All results below come from a machine-learned surrogate that estimates what the named method would give; none is a calculation or measurement. Some random noise has been added.

We report the surrogate HSE06 interstitial-to-cluster binding energy for an extra N atom between lattice sites held at a vacancy decorated with two As on adjacent substitutional sites in diamond-cubic Ge (Fd-3m) (remark: all defects neutral) as about 2.3 eV.
The surrogate HSE06 functional places the pair binding energy for neutral defects (energy released on pairing) for substitutional S on the Si site complexed with interstitial F in zinc blende SiGe (No. 216, ordered arrangement of the alloy atoms) at 1.0 eV.
At the surrogate HSE06 level, the binding energy E_b for neutral defects (positive if bound) for a defect pair of an interstitial fluorine atom and a substitutional gold impurity in diamond cubic Si is 0.7 eV.
Based on surrogate HSE06, the incremental binding energy (separate cluster and interstitial minus the combined complex, all neutral) for diamond-cubic germanium (Fd3̄m) containing an interstitial Fe atom attached to the vacancy-dopant cluster SiV is estimated at 4.3 eV.
Turning to Zn on Ge's site next to interstitial Sc in zinc-blende SiGe (F-43m, an ordered alloy), the surrogate HSE06 pair binding energy (neutral defects, isolated defects minus complex) amounts to 2.5 eV.
What does surrogate HSE06 give for the binding energy of the complex (energy released on pairing) for neutral pair from neutral constituents of the Nbᵢ–Feᵢ pair in zinc-blende SiGe (an ordered alloy)? about 1.1 eV.
For reference, the surrogate HSE06 binding energy (positive if they attract) (between neutral defects) for a complex of Zn at an interstitial site and an Ag-on-Si substitution in zincblende SiGe (chemically ordered alloy) is 2.06 eV.
